Estimates only: a machine-learned model predicted what each named method would give, and no value below is a calculation or measurement. Some random noise has been added.

Density functional theory with ML-estimated HSE puts the binding energy (positive if they attract) (between neutral defects) for substitutional nitrogen on the oxygen site adjacent to interstitial oxygen (N_{O}–O_{i}) in ceria (cerium dioxide) at 1.5 eV.
At the ML-estimated HSE level, the binding energy E_b for neutral defects (energy cost of separating the pair) for a defect pair of an interstitial Ru atom and Y-site Be in cubic Y₂O₃ is 5.4 eV.
ML-estimated HSE | the Pd–H complex (Pd_Sn–H_i) in rutile stannic oxide (P4_2/mnm) | binding energy (positive if they attract) (between neutral defects) | about 2.48 eV
The binding energy Eb (isolated defects minus complex) for neutral pair from neutral constituents for Pd on Sn's site next to Re on Sn's site in alpha-SnO (P4/nmm), according to ML-estimated HSE, is 1.11 eV.
In ML-estimated HSE, the binding energy (positive if they attract) (between neutral defects) associated with the complex formed by yttrium incorporated on the silicon sublattice and gold at an interstitial site in 4H-silicon carbide is about 1.39 eV.
Going by ML-estimated HSE, the binding energy for neutral pair from neutral constituents (energy cost of separating the pair) for a Ga–Zr defect pair (Ga_Hf–Zr_i) in hafnium(IV) silicate (I41/amd, #141) should be 7.6 eV.
